Formula  Symmetry  Functional  Result
monoclinic Ga2Se3(010)/orthorhombic Sr3P4(010) heterojunction  -  ML-r2SCAN+rVV10 with HSE06 band edges  conduction band step from Sr3P4 to Ga2Se3 -0.20 eV
LaZrTiIr2  #119  ML-r2SCAN meta-GGA  atomic volume 21.3 A^3/atom
FrMnGaF6  #74  ML-r2SCAN+U  magnetic ordering temperature in the mean-field approximation 22.7 K
Na2Hg2O3  #96  ML-r2SCAN meta-GGA  theoretical minimum κL 0.532 W m⁻¹ K⁻¹
Zr3Al6Ga2  #229  ML-r2SCAN meta-GGA  R(450 nm) 54.4 %
Ti14Nb7Cu9  P21/c  ML-r2SCAN meta-GGA  incompressibility K 141 GPa
Y2Ga2Ge3  #12  ML-r2SCAN meta-GGA  Fermi-surface rms average of vF 4.90 ×10⁵ m/s
Cs2Sc2ZrSe6  C2/m  ML-r2SCAN with spin–orbit coupling  r2SCAN+SOC band gap 1.29 eV
Gd4AsO2S  #10  ML-r2SCAN meta-GGA  longitudinal sound velocity 4.68 km s⁻¹
CoTcGa2Al8  P312  ML-r2SCAN meta-GGA  magnetization M 0.000 Bohr magnetons per atom
V5Au3  #178  ML-r2SCAN meta-GGA  DOS at the Fermi level (SOC included) 0.80 per eV per atom
CaBe3Re4O12  #204  ML-r2SCAN+U  lowest energy among non-FM spin configurations, referenced to FM -233 meV per magnetic atom
La2Ga5Ir3  #65  ML-r2SCAN meta-GGA  interband part of Im ε(ω) at a photon energy of 0.75 eV 44.5
Mg3Al2Ge2Se4S4  #1  ML-r2SCAN meta-GGA  Debye temperature TD 274 K
Sr4Bi3Si  #25  ML-r2SCAN meta-GGA  ν 0.247
Ca3Mg2As2S2  C2/m  ML-r2SCANh  estimated Eg (direct) 2.37 eV